Estimates, from a fitted model

Columns: ML-estimated minimum direct gap [electron volts]; ML-estimated bulk modulus [GPa]; ML-estimated thermal conductivity κ [W/(m K)]; ML-estimated static relative permittivity; ML-estimated θ_D [kelvin]
RbP: 1.6 19 1.2 10.2 190
CuAsS$_{2}$: 1.6 51 1.8 18.0 300
Dy$_{2}$H$_{6}$Se$_{3}$O$_{12}$: 5.7 48 1.4 8.5 320
AsCoSb: 0.37 120 7.8 38.0 400
Si$_{0.1}$Sn$_{0.9}$S: 1.6 31 0.8 28.2 220
Mn$_{2}$SO: 2.6 80 4.0 15.5 340
SiTe$_{0.85}$S$_{0.15}$: 1.1 34 1.7 21.9 230
La$_{1.19}$Bi$_{0.81}$S$_{3}$: 1.7 60 0.79 41.3 250
Pb$_{0.5}$Ca$_{0.5}$Ti$_{0.995}$Mn$_{0.005}$O$_{3}$: 3.6 110 2.3 381 430
SrO$_{4}$ (P-1): 2.2 46 1.5 8.0 300
Ga$_{1.93}$Fe$_{0.07}$O$_{3}$: 4.4 190 10 12.0 560
Cr$_{0.26}$Ni$_{0.74}$WO$_{4}$: 2.8 170 3.3 14.2 440
Zr$_{2}$CrSe$_{2}$I$_{3}$Br: 1.0 22 1.1 10.9 150
Al$_{1.2}$B$_{4.8}$As: 3.1 140 27 10.1 820
OsNBr: 1.0 47 10 11.5 200
B6Br: 3.2 130 28 7.0 840
SrDyAgSe$_{3}$: 2.4 51 1.0 14.3 220
GaIn$_{6}$Te$_{10}$: 1.2 27 0.78 14.3 160
Fe$_{0.97}$Al$_{0.03}$SeBr$_{7}$: 1.9 10 0.9 6.3 120
Ga$_{1.95}$Al$_{0.05}$O$_{3}$: 5.2 190 9 11.2 560
Cs$_{2}$AgInBr$_{1.99}$I$_{4.01}$: 1.9 16 0.30 8.6 110
CaTi$_{2}$O$_{10}$: 4.1 59 2.2 10.0 430
GeS$_{0.86}$Se$_{0.14}$: 1.5 37 1.4 20.8 270
BiS$_{0.1}$Se$_{0.9}$I: 1.4 23 0.59 40.6 130